# Machine-learning estimates for known or invented materials (not calculations)

Task: estimate the ML-r2SCAN result for Pb<sub>7</sub>V(BO<sub>3</sub>)<sub>6</sub> (R-3, rhombohedral).
Answer: formation energy from the elements -2.06 eV atom⁻¹

Q: What does ML-r2SCAN give for the (20-1) face of LuAsP<sub>4</sub> (P2<sub>1</sub>/m, monoclinic)?
A: The surface energy per unit area is 0.78 J m-2.